Estimated by a model fitted to DFT

| Crystal | Space group | Case | Functional | Migration barrier [eV] |
|---|---|---|---|---|
| zinc blende gallium monoarsenide | - | diffusion of the $\mathrm{Te_{As}}$-$\mathrm{V_{As}}$ complex, net charge 0 | surrogate DFT-r2SCAN | 2.96 |
| diamond-cubic elemental silicon | - | diffusion of the $\mathrm{Cu_{Si}}$-$\mathrm{V_{Si}}$ complex, doubly negative | ML-DFT-r2SCAN | 1.31 |
| monoclinic hafnium(IV) oxide | - | $\mathrm{Ni_{i}}$ diffusion, triply positive | ML-DFT-r2SCAN | 3.42 |
| ZnO | P63mc | In migration by the interstitial mechanism, wurtzite, charge +3 | ML-DFT-r2SCAN | 1.09 |
| ZrO2 | P42/nmc | Mo migration by the interstitial mechanism, tetragonal, charge +2 | ML-estimated DFT-HSE06 | 1.88 |
| diamond-cubic carbon | - | diffusion of the $\mathrm{S_{C}}$-$\mathrm{V_{C}}$ complex, doubly negative | ML-estimated DFT-r2SCAN | 7.36 |
| rutile titanium(IV) oxide | - | $\mathrm{P_{i}}$ diffusion, singly positive | ML-predicted DFT-r2SCAN | 0.94 |